# Estimates from a network trained on simulations for materials that may not exist (not calculations)

ML-r²SCAN and HSE06 predicts that monoclinic Cd7 Mg1 Te12 Zn4 (No. 9) has a peak electromechanical coupling k² of the shear thickness mode of 0.2 %. ML-r²SCAN+U and HSE06 predicts that Ta2VIn2O9 (Pba2) has a peak electromechanical coupling k² of the shear thickness mode of 3.1 %. ML-r2SCAN predicts that rhombohedral Ga1 Mg1 P1 S1 (No. 160) has a peak electromechanical coupling k² of the shear thickness mode of 0.8 %. ML-r2SCAN gives trigonal O6 Sb1 Sr1 Ta1 (No. 149) a peak electromechanical coupling k² of the shear thickness mode of 0.5 %. ML-r2SCAN gives monoclinic ordered CuIn0.5Al0.5TeS (No. 5) a peak electromechanical coupling k² of the shear thickness mode of 0.4 %. ML-r²SCAN and PBEsol+U predicts that orthorhombic Ba1 Nd1 S6 Sn2 (No. 26) has a peak electromechanical coupling k² of the shear thickness mode of 1.2 %. ML-r²SCAN+rVV10 and r²SCAN predicts that tetragonal Al2 As4 Ge1 Mg1 (No. 121) has a peak electromechanical coupling k² of the shear thickness mode of 0.1 %. ML-r2SCAN predicts that orthorhombic As1 Ba1 Bi1 O1 (No. 29) has a peak electromechanical coupling k² of the shear thickness mode of 7.7 %.